Estimates, from a fitted model

For each compound: ML-estimated elastic stiffness constant C12 [GPa]; ML-estimated melting point T_m [K]
Bi0.08Sb0.92 | 27.2 770
DyCo2B2Si | 107 1800
Rb2TeBBr9 | 7.8 530
ZrAu3 | 128 1800
MnCo2B2C | 155 1600
As3S | 15.0 670